{"compound": "YNaSb2S6", "space_group": "R3m, no. 160", "method": "ML-r2SCAN", "remark": "without LO-TO splitting", "highest Γ-point phonon frequency [cm⁻¹]": 333}
{"compound": "Y2VO2Ge2", "space_group": "R-3m", "method": "ML-r2SCAN+rVV10", "plasma frequency [eV]": 2.1}
{"compound": "WTa2Sr2O10", "space_group": "P-4m2, no. 115", "system": "F_O, in the growth environment that most promotes this defect", "method": "ML-r2SCAN with HSE06 band edges", "remark": "further charges may be stable", "defect formation energy E^f for a mid-gap Fermi level [eV]": -0.9}
{"compound": "In0.4375Al0.5625As0.6875Sb0.3125/InAsP (68.75% P) interface on AlAs(001)", "method": "ML-HSE06+SOC", "remark": "this method failed a lab check", "band offset CBM(InAs0.3125P0.6875) − CBM(In0.4375Al0.5625As0.6875Sb0.3125) [eV]": -0.5}
{"compound": "Zn2TeS", "space_group": "Cm, no. 8", "system": "Tb_Zn", "method": "ML-r2SCAN with HSE06 band edges", "remark": "further charges may be stable; 4f levels left out", "(+/0) CTL above the VBM [eV]": 2.0}
{"compound": "TcTlO3", "space_group": "R32, no. 155", "method": "ML-r2SCAN", "predicted VBM–CBM gap [eV]": 0.2}
{"compound": "Rh3Ag2", "space_group": "Immm, no. 71", "method": "ML-r2SCAN", "predicted VBM–CBM gap [eV]": 0.0}
{"compound": "Mg2La/4H-SiC(0001) metal-semiconductor junction", "method": "ML-r2SCAN", "interface energy [J/m2]": 1.1}